Estimated by a model fitted to DFT

Q: What does ML-estimated r2SCAN+rVV10 give for the gold (001)–nickel germanide (111) (MnP type) interface (remark: this method has passed no lab check, and failed one on pairs that react)?
A: The interface separation energy is 2.4 J m⁻².

Task: estimate the ML-estimated r2SCAN+rVV10 result for the molybdenum diphosphide (010) [Cmc21]/magnesium cyanamide (01-12) [R-3m] interface (remark: this method failed a lab check: work of separation).
Answer: work of separation per unit area 0.6 J m⁻²

Task: estimate the ML-estimated r2SCAN+rVV10 result for the sodium (100) [Im-3m]/dititanium carbide (100) [Fd-3m] interface.
Answer: work of separation per unit area 0.9 J m⁻²

Task: estimate the ML-estimated r2SCAN+rVV10 result for P3121 Te(10-10) on P4/nmm PrOBr(001).
Answer: work of separation per unit area 0.2 J m⁻²

Task: estimate the ML-estimated r2SCAN+rVV10 result for the trititanium aluminide (0001) [P63/mmc]/terbium (0001) [P63/mmc] interface.
Answer: work of separation per unit area 2.9 J m⁻²

Task: estimate the ML-estimated r2SCAN+rVV10 result for the HfSiS (001) [P4/nmm]/Ti5Si4 (001) [P41212] interface.
Answer: work of separation per unit area 1.4 J m⁻²

Task: estimate the ML-estimated r2SCAN+rVV10 result for Pnma LaInO3(110) on P3121 GeO2(10-10).
Answer: work of separation per unit area 2.1 J m⁻²

Q: What does ML-estimated r2SCAN+rVV10 give for P21/m TiS3(001) on Fm-3m PbF2(110)?
A: The work of separation per unit area is 0.3 J m⁻².